ML estimates (not simulated directly):

Calculations on substitutional cadmium in cubic Si (Fd-3m, no. 227) with an ML model of the study of a defect (r2SCAN, against HSE06's band edges) (remark: further charges may be stable) yield a defect's formation energy in mid-gap, under the growth that favours it of 2.72 eV.

With an ML model of the study of a defect (r2SCAN, against HSE06's band edges), we obtain for a manganese substitutional on boron in c-BN (remark: further charges may be stable) a defect's formation energy in mid-gap, under the growth that favours it of 5.64 eV.

With ML-r2SCAN with HSE06 band edges, we obtain for Na on Sr's site in SrNH (Pnma) (in the growth that favours it most) (remark: further charges may be stable) a formation energy with Fermi level in mid gap of 0.75 eV.

With ML-r2SCAN with HSE06 band edges, we obtain for the zinc vacancy in double perovskite WZnBa2O6 (in the growth that favours it most) (remark: further charges may be stable) a formation energy with Fermi level in mid gap of 0.93 eV.

With ML-r2SCAN+rVV10 with HSE06 band edges, we obtain for a silicon substitutional on phosphorus in tetragonal CdGeP2 (I-42d, no. 122) (in the growth that favours it most) (remark: further charges may be stable) a formation energy with Fermi level in mid gap of 1.28 eV.

Calculations on an iron substitutional on sulfur in monoclinic AgLiSiS3 (Cc, no. 9) with an ML model of the study of a defect (r2SCAN+rVV10, against HSE06's band edges, with one trapped carrier's self-interaction removed) (remark: further charges may be stable) yield a defect's formation energy in mid-gap, under the growth that favours it of 2.99 eV.

With ML-r2SCAN+rVV10 with HSE06 band edges, we obtain for Ca on Dy's site in KDyS2 (R-3m) (in the growth that favours it most) (remark: further charges may be stable) a formation energy with Fermi level in mid gap of -0.08 eV.

With an ML model of the study of a defect (r2SCAN, against HSE06's band edges, with one trapped carrier's self-interaction removed), we obtain for a phosphorus interstitial in orthorhombic InGaO3 (indium gallium oxide) (Pnma, no. 62) (remark: further charges may be stable) a defect's formation energy in mid-gap, under the growth that favours it of -0.19 eV.

Calculations on interstitial Ag in Ca2AuSb (Fm-3m) (in the growth that favours it most) with ML-r2SCAN+rVV10 with HSE06 band edges (remark: further charges may be stable) yield a formation energy with Fermi level in mid gap of 1.66 eV.

Calculations on Si on Pd's site in CsKSi3PdO9 (P3) (in the growth that favours it most) with ML-r2SCAN with HSE06 band edges (remark: further charges may be stable) yield a formation energy with Fermi level in mid gap of 1.69 eV.

Calculations on Li on Zn's site in Zn2MnF6 (C2/m) (in the growth that favours it most) with ML-r2SCAN with HSE06 band edges (remark: further charges may be stable) yield a formation energy with Fermi level in mid gap of -0.60 eV.

With ML-r2SCAN with HSE06 band edges, we obtain for a tantalum self-interstitial in monoclinic Ta2O5 (tantalum oxide) (C2/c, no. 15) (in the growth that favours it most) (remark: further charges may be stable) a formation energy with Fermi level in mid gap of -2.72 eV.

With ML-r2SCAN+rVV10 with HSE06 band edges, we obtain for the tin vacancy in tetragonal In2SnTe4 (indium tin telluride) (P-42m, no. 111) (in the growth that favours it most) (remark: further charges may be stable) a formation energy with Fermi level in mid gap of 0.20 eV.

With an ML model of the study of a defect (r2SCAN, against HSE06's band edges), we obtain for an oxygen interstitial in tetragonal FrLiMgTe2 (francium lithium magnesium telluride) (I-4m2, no. 119) (remark: further charges may be stable) a defect's formation energy in mid-gap, under the growth that favours it of 2.07 eV.

Calculations on a carbon self-interstitial in orthorhombic LiBC4O8 (Pnma, no. 62) (in the growth that favours it most) with ML-r2SCAN with HSE06 band edges (remark: further charges may be stable) yield a formation energy with Fermi level in mid gap of 4.17 eV.

With ML-r2SCAN with HSE06 band edges, we obtain for interstitial O in GaPO4 (P3121) (in the growth that favours it most) (remark: further charges may be stable) a formation energy with Fermi level in mid gap of 3.47 eV.

With ML-r2SCAN with HSE06 band edges, we obtain for interstitial O in SmAlO3 (C2/m) (in the growth that favours it most) (remark: further charges may be stable) a formation energy with Fermi level in mid gap of 1.76 eV.

With ML-r2SCAN+rVV10 with HSE06 band edges, we obtain for a lithium substitutional on zinc in rhombohedral ZnMgTeSe (R3m, no. 160) (in the growth that favours it most) (remark: further charges may be stable) a formation energy with Fermi level in mid gap of -0.13 eV.

With ML-r2SCAN+rVV10 with HSE06 band edges, we obtain for a selenium-on-calcium antisite in trigonal Ca3SeS2 (P-3m1, no. 164) (in the growth that favours it most) (remark: further charges may be stable) a formation energy with Fermi level in mid gap of 2.23 eV.

With ML-r2SCAN+rVV10 with HSE06 band edges, we obtain for the tellurium vacancy in tetragonal Zn2SiTe4 (I-4, no. 82) (in the growth that favours it most) (remark: further charges may be stable) a formation energy with Fermi level in mid gap of 2.22 eV.

Calculations on a chromium substitutional on sodium in monoclinic LuNa3At6 (C2/m, no. 12) (in the growth that favours it most) with ML-r2SCAN with HSE06 band edges (remark: further charges may be stable) yield a formation energy with Fermi level in mid gap of 0.97 eV.

Calculations on a nickel substitutional on aluminum in hexagonal AlP (aluminum phosphide) (P63mc, no. 186) with an ML model of the study of a defect (r2SCAN, against HSE06's band edges) (remark: further charges may be stable) yield a defect's formation energy in mid-gap, under the growth that favours it of 1.87 eV.

Calculations on a gold interstitial in triclinic Ca2Se3O8 (P-1, no. 2) (in the growth that favours it most) with ML-r2SCAN with HSE06 band edges (remark: further charges may be stable) yield a formation energy with Fermi level in mid gap of 2.42 eV.

Calculations on a carbon substitutional on nitrogen in tetragonal Mg2NF (I41/amd, no. 141) (in the growth that favours it most) with ML-r2SCAN with HSE06 band edges (remark: further charges may be stable) yield a formation energy with Fermi level in mid gap of 2.31 eV.

Calculations on a niobium substitutional on zirconium in scheelite ZrGeO4 (in the growth that favours it most) with ML-r2SCAN with HSE06 band edges (remark: further charges may be stable) yield a formation energy with Fermi level in mid gap of 0.60 eV.

With ML-r2SCAN with HSE06 band edges, we obtain for a selenium-on-calcium antisite in monoclinic MgCa2Se3 (magnesium calcium selenide) (Cc, no. 9) (in the growth that favours it most) (remark: further charges may be stable) a formation energy with Fermi level in mid gap of 1.55 eV.

With ML-r2SCAN with HSE06 band edges, we obtain for Na on Sn's site in Na2SnO3 (Cmcm) (in the growth that favours it most) (remark: further charges may be stable) a formation energy with Fermi level in mid gap of 3.23 eV.

Calculations on a hydrogen interstitial in monoclinic Sn2Cd2SP3 (C2, no. 5) with an ML model of the study of a defect (r2SCAN, against HSE06's band edges) (remark: further charges may be stable) yield a defect's formation energy in mid-gap, under the growth that favours it of 1.02 eV.

Calculations on P on Ga's site in Ga6Hg2As3P5 (P-4m2) (in the growth that favours it most) with ML-r2SCAN with HSE06 band edges (remark: further charges may be stable) yield a formation energy with Fermi level in mid gap of 1.63 eV.

With ML-r2SCAN with HSE06 band edges, we obtain for a lanthanum interstitial in hexagonal BP (P63mc, no. 186) (in the growth that favours it most) (remark: further charges may be stable) a formation energy with Fermi level in mid gap of 8.47 eV.

With an ML model of the study of a defect (r2SCAN, against HSE06's band edges), we obtain for a niobium substitutional on copper in orthorhombic Cu2GeTeS2 (Imm2, no. 44) (remark: further charges may be stable) a defect's formation energy in mid-gap, under the growth that favours it of 3.13 eV.

With ML-r2SCAN with HSE06 band edges, we obtain for V on Li's site in LiMnVO4 (Cmcm) (in the growth that favours it most) (remark: further charges may be stable) a formation energy with Fermi level in mid gap of 1.06 eV.